Surrogate-model predictions

Q: What does surrogate r²SCAN+rVV10 give for a CuS(0001) (P6<sub>3</sub>/mmc)/Sc<sub>2</sub>Si<sub>2</sub>O<sub>7</sub>(110) (C2/m) junction (remark: this method failed a lab check: work of separation)?
A: The work of separation is 0.61 J/m².

Q: What does surrogate r²SCAN+rVV10 give for P42/mnm MoO2(100) on Fm-3m YH2(111)?
A: The work of separation is 2.13 J/m².

Task: estimate the surrogate r²SCAN+rVV10 result for Pm-3m TiIr3(111) on P-3m1 La2O2Se(0001) (remark: this method failed a lab check: work of separation).
Answer: work of separation 1.55 J/m²

Q: What does surrogate r²SCAN+rVV10 give for Rh(111) on Sr-ended SrZrO3(010) (orthorhombic perovskite structure) (remark: this method failed a lab check: a work of adhesion's change between two substrates)?
A: The work of separation is 1.22 J/m².

Task: estimate the surrogate r²SCAN+rVV10 result for a Nb(110) (Im-3m)/ScPd<sub>3</sub>(100) (Pm-3m) junction.
Answer: work of separation 4.53 J/m²

Q: What does surrogate r²SCAN+rVV10 give for a NbC(100) (Fm-3m)/Nb<sub>2</sub>GaC(0001) (P6<sub>3</sub>/mmc) junction?
A: The work of separation is 4.11 J/m².

Q: What does surrogate r²SCAN+rVV10 give for a Co(0001) (P6<sub>3</sub>/mmc)/TaSi<sub>2</sub>(0001) (P6<sub>4</sub>22) junction?
A: The work of separation is 4.52 J/m².

Task: estimate the surrogate r²SCAN+rVV10 result for a V<sub>5</sub>Si<sub>3</sub>(101) (I4/mcm)/Ti<sub>6</sub>O(10-10) (P-31c) junction.
Answer: work of separation 4.76 J/m²

Q: What does surrogate r²SCAN+rVV10 give for a NiSi<sub>2</sub>(111) (Fm-3m)/WC(10-10) (P-6m2) junction?
A: The work of separation is 2.84 J/m².

Task: estimate the surrogate r²SCAN+rVV10 result for a Ta<sub>2</sub>N(0001) (P-31m)/W(110) (Im-3m) junction.
Answer: work of separation 6.66 J/m²

Q: What does surrogate r²SCAN+rVV10 give for an AuSn(0001) (P6<sub>3</sub>/mmc)/ScPt<sub>3</sub>(111) (Pm-3m) junction?
A: The work of separation is 2.61 J/m².

Q: What does surrogate r²SCAN+rVV10 give for a Ba<sub>2</sub>ZnN<sub>2</sub>(101) (I4/mmm)/CaMg<sub>2</sub>Sb<sub>2</sub>(0001) (P-3m1) junction?
A: The work of separation is 1.04 J/m².

Task: estimate the surrogate r²SCAN+rVV10 result for I4/mmm HfH2(101) on P63/mmc Ti2AlN(10-10).
Answer: work of separation 1.46 J/m²

Q: What does surrogate r²SCAN+rVV10 give for a BaMoO<sub>3</sub>(110) (Pm-3m)/CdO(100) (Fm-3m) junction (remark: this method failed a lab check: work of separation)?
A: The work of separation is 1.69 J/m².

Q: What does surrogate r²SCAN+rVV10 give for a Pt(111) (Fm-3m)/TiSe<sub>2</sub>(0001) (P-3m1) junction?
A: The work of separation is 1.15 J/m².

Q: What does surrogate r²SCAN+rVV10 give for a SrHCl(001) (P4/nmm)/ZnSnAs<sub>2</sub>(100) (I-42d) junction?
A: The work of separation is 0.47 J/m².

Q: What does surrogate r²SCAN+rVV10 give for a NiS(11-20) (R3m)/CoAl(110) (Pm-3m) junction?
A: The work of separation is 2.31 J/m².

Q: What does surrogate r²SCAN+rVV10 give for a HfTe<sub>3</sub>(001) (P2<sub>1</sub>/m)/LaRu<sub>2</sub>(100) (Fd-3m) junction?
A: The work of separation is 1.61 J/m².

Task: estimate the surrogate r²SCAN+rVV10 result for Pm-3m ScPt3(111) on P63/mmc Ho(0001).
Answer: work of separation 4.04 J/m²

Task: estimate the surrogate r²SCAN+rVV10 result for a HfH<sub>2</sub>(101) (I4/mmm)/Cu<sub>3</sub>Ge(100) (Pmmn) junction.
Answer: work of separation 2.21 J/m²

Q: What does surrogate r²SCAN+rVV10 give for a SrSn(010) (Cmcm)/ScPd<sub>3</sub>(110) (Pm-3m) junction?
A: The work of separation is 2.16 J/m².

Task: estimate the surrogate r²SCAN+rVV10 result for a Sb<sub>2</sub>Te(0001) (P-3m1)/NbRh<sub>3</sub>(110) (Pm-3m) junction.
Answer: work of separation 2.68 J/m²

Q: What does surrogate r²SCAN+rVV10 give for a Ni<sub>3</sub>N(10-11) (P6<sub>3</sub>22)/Ti<sub>3</sub>Al(10-10) (P6<sub>3</sub>/mmc) junction?
A: The work of separation is 5.17 J/m².

Task: estimate the surrogate r²SCAN+rVV10 result for BaMg2As2(0001) on copper zinc germanium sulfide (001).
Answer: work of separation 1.02 J/m²